Estimated by a model fitted to DFT

Within ML-estimated r2SCAN+rVV10, C2/m TiO(201) deposited on P4/nmm PrOI(001) (remark: this method failed a lab check: work of separation) is found to have a work of separation of 0.56 J/m².